Machine-learning estimates, not calculations

estimated HSE06 gives As on Hf's site next to S on O's site in monoclinic HfO2 (space group P21/c) a binding energy (Fermi level at the conduction band's bottom) of 1.21 eV.
surrogate HSE06 predicts that aluminum on the silicon site next to substitutional rhenium on the silicon sublattice in Si-I has a binding energy (Fermi level at mid-gap) of 1.25 eV.